Machine-learning estimates, not calculations

baddeleyite-type HfO2, Cu interstitial next to a Cu interstitial | ML-predicted HSE06 | pair binding energy (positive = bound) for EF = Ev + Eg/2 0.14 eV